Predictions of a model fitted to DFT for materials that may not exist:

Crystal & Method & Remark & Predicted Tauc band gap [eV] \\
\hline
amorphous N86Hf14 oxide & ML-r2SCAN with HSE06's shift & a learned potential made the glass; this method failed a lab check & 4.42 \\